Estimates for ideal, clean interfaces

With ML-r2SCAN+rVV10, we obtain for trigonal CaMg2Sb2(0001) covered by hexagonal MoTe2(0001) a W_sep of 0.37 J m⁻². With ML-r2SCAN+rVV10, we obtain for TiN(001) on top of YPO4(100) (remark: this method failed a lab check: a work of adhesion's change between two substrates) a W_sep of 0.82 J m⁻². With ML-r2SCAN+rVV10, we obtain for orthorhombic Ag2BaSnS4(001) covered by cubic MgTe2(100) a W_sep of 0.75 J m⁻². With ML-r2SCAN+rVV10, we obtain for Cu3Au(111) on top of AlN(10−10) (remark: this method failed its lab check) a W_sep of 2 J m⁻². With ML-r2SCAN+rVV10, we obtain for orthorhombic NiFe2O4(100) [spinel (110)] covered by 3C-Ag(110) (remark: this method failed a lab check: work of separation) a W_sep of 1.27 J m⁻². With ML-r2SCAN+rVV10, we obtain for tetragonal CuGaSe2(101) covered by monoclinic Ga2O3(100) a W_sep of 0.41 J m⁻². With ML-r2SCAN+rVV10, we obtain for bcc Cr(110) covered by orthorhombic NiSi(111) a W_sep of 4.46 J m⁻². With ML-r2SCAN+rVV10, we obtain for cubic GaP(110) covered by PbFCl-type LaSF(101) a W_sep of 0.83 J m⁻². Calculations on Pm-3m LaMg(111) on Pm-3m TbZn(111) with ML-r2SCAN+rVV10 yield a W_sep of 2.11 J m⁻². Calculations on orthorhombic PdP2O6(010) covered by tetragonal LaOCl(001) with ML-r2SCAN+rVV10 yield a W_sep of 0.31 J m⁻². Calculations on hexagonal Ru(0001) covered by cubic LaZn(111) with ML-r2SCAN+rVV10 yield a W_sep of 3.33 J m⁻². With ML-r2SCAN+rVV10, we obtain for cubic NaCl(110) covered by tetragonal TiSb2(110) (remark: this method failed a lab check: work of separation) a W_sep of 0.39 J m⁻². Calculations on cubic HgF2(100) covered by tetragonal BaNb7O9(001) with ML-r2SCAN+rVV10 (remark: this method failed a lab check: work of separation) yield a W_sep of 2.02 J m⁻². Calculations on cubic Mg2Si(111) covered by cubic CeO2(111) with ML-r2SCAN+rVV10 yield a W_sep of 1.19 J m⁻². With ML-r2SCAN+rVV10, we obtain for tetragonal AgAuF4(110) covered by cubic YP(100) (remark: this method failed a lab check: work of separation) a W_sep of 1.57 J m⁻². Calculations on trigonal Co2AlSi2(11-20) covered by fcc Cu(100) with ML-r2SCAN+rVV10 yield a W_sep of 3.06 J m⁻². With ML-r2SCAN+rVV10, we obtain for rhombohedral CaPdF6(01-12) covered by orthorhombic Ta3S2(010) (remark: this method failed a lab check: work of separation) a W_sep of 0.53 J m⁻². With ML-r2SCAN+rVV10, we obtain for cubic RuAl(111) covered by tetragonal TiGa3(001) a W_sep of 4.72 J m⁻². With ML-r2SCAN+rVV10, we obtain for tetragonal CaMoO4(001) covered by trigonal Er2O2Se(01-11) a W_sep of 0.73 J m⁻². With ML-r2SCAN+rVV10, we obtain for cubic LaPd3(110) covered by hexagonal YGa2(0001) a W_sep of 3.14 J m⁻². With ML-r2SCAN+rVV10, we obtain for Fe(110) on top of YAlO3(010) (remark: this method failed a lab check: a work of adhesion's change between two substrates) a W_sep of 2.34 J m⁻². With ML-r2SCAN+rVV10, we obtain for hexagonal AlN(11-20) covered by cubic TbHg(100) (remark: this method failed a lab check: work of separation) a W_sep of 2.85 J m⁻². With ML-r2SCAN+rVV10, we obtain for P63/mmc Sr(0001) on Fddd Ag2SO4(001) (remark: this method failed a lab check: work of separation) a W_sep of 1.79 J m⁻². With ML-r2SCAN+rVV10, we obtain for tetragonal PdS(100) covered by chalcopyrite AgGaTe2(101) a W_sep of 0.71 J m⁻².